Formula & Space group & Functional & Largest squared electromechanical coupling coefficient for thickness vibration [%] \\
\hline
ZnMgS2 & I-42d, no. 122 & ML-DFT-r2SCAN & 0.80 \\
Ca15ZrO17 & Pmm2, no. 25 & ML-r²SCAN+rVV10 and r²SCAN & 0.17 \\
Sr2LaSbO6 & R3, no. 146 & ML-r²SCAN+U and HSE06 & 6.29 \\
TlSbSe & P213 & ML-DFT-r2SCAN & 0.33 \\
CdBiAlSeS3 & P1, no. 1 & ML-DFT-r2SCAN & 6.09 \\
Sc3Sb4As2Rh3O24 & Cm, no. 8 & ML-r²SCAN+U and HSE06 & 0.64 \\
LaYSe2F2 & P4mm, no. 99 & ML-DFT-r2SCAN & 0.28 \\
WMo3Ac2S6 & P-6m2, no. 187 & ML-r²SCAN+rVV10 and r²SCAN & 0.19 \\
Be3Mn4Si3O12S & P-43n, no. 218 & ML-r²SCAN+U and HSE06 & 0.36 \\
ZnSnIn4S8 & Cmc21, no. 36 & ML-r²SCAN+rVV10 and PBEsol+U & 1.77 \\
Ba8Cd2TeSe10S & P21 & ML-r²SCAN+rVV10 and r²SCAN & 0.51 \\
Mg2TaN3 & Cmc21, no. 36 & ML-DFT-r2SCAN & 18.73 \\
K3Ra3YbB8O18 & I-42d, no. 122 & ML-r²SCAN+U and PBEsol+U & 0.34 \\
LiHg2AlS4 & P21, no. 4 & ML-DFT-r2SCAN & 2.20 \\
BeMnIn4S8 & Amm2, no. 38 & ML-r²SCAN+rVV10 and PBEsol+U & 1.53 \\
CaGdAgF6 & P-6, no. 174 & ML-DFT-r2SCAN & 0.58 \\